Within ML-r²SCAN, In3RhO6 [Ia-3] (remark: without LO-TO splitting) is found to have a highest optical phonon frequency at Γ of 628 1/cm.
V<sub>2</sub>W<sub>2</sub>MoO<sub>14</sub> (vanadium tungsten molybdenum oxide) [P1] was studied in ML-r²SCAN (remark: without LO-TO splitting), where its highest optical phonon frequency at Γ equals 1082 1/cm.
SnAsSe [C2] was studied in ML-r²SCAN (remark: without LO-TO splitting), where its highest optical phonon frequency at Γ equals 249 1/cm.
Within ML-r²SCAN+rVV10, RbCdBr<sub>3</sub> (rubidium cadmium bromide) [Pnma] (remark: without LO-TO splitting) is found to have a highest optical phonon frequency at Γ of 183 1/cm.
Within ML-r²SCAN, Al<sub>2</sub>Ga<sub>2</sub>C<sub>3</sub> (aluminum gallium carbide) [P-6] (remark: without LO-TO splitting) is found to have a highest optical phonon frequency at Γ of 800 1/cm.
Within ML-r²SCAN+rVV10, Tl7Ti4KSe12 [P-1, #2] (remark: without LO-TO splitting) is found to have a highest optical phonon frequency at Γ of 369 1/cm.
Bi<sub>3</sub>InS<sub>6</sub> (bismuth indium sulfide) [Cmc2<sub>1</sub>] was studied in ML-r²SCAN (remark: without LO-TO splitting), where its highest optical phonon frequency at Γ equals 328 1/cm.
La<sub>2</sub>SiO<sub>4</sub>Te [Pbcm] was studied in ML-r²SCAN (remark: without LO-TO splitting), where its highest optical phonon frequency at Γ equals 933 1/cm.